ML estimates for materials that may not exist (not calculations)

When a film of Sr(001) on InTaO$_{4}$($\bar{1}$11) is calculated with ML-r²SCAN+rVV10, the spacing is 1.22 Å.

We ran ML-r²SCAN+rVV10 on a film of V(110) on Si-terminated Ti$_{3}$SiC$_{2}$(0001) and found that its spacing is 1.87 Å.

We ran ML-r²SCAN+rVV10 on a film of Pb(111) on YAlO$_{3}$(010) and found that its spacing is 1.97 Å.

When a film of AgMg(110) on BaF$_{2}$(110) is calculated with ML-r²SCAN+rVV10, the spacing is 2.39 Å.

When a film of Nb(110) on OsO$_{2}$(110) is calculated with ML-r²SCAN+rVV10, the spacing is 1.09 Å.

We ran ML-r²SCAN+rVV10 on a film of Rh(001) on TaN-terminated ε-TaN-type TaN(11$\bar{2}$1) and found that its spacing is 1.90 Å.

We ran ML-r²SCAN+rVV10 on Pb(111) on Ta2Si(112) (CuAl2 structure) and found that its spacing is 2.14 Å.

We ran ML-r²SCAN+rVV10 on In(101) on TiSi-ended Ti5Si3(10−11) (Mn5Si3 structure) and found that its spacing is 1.67 Å.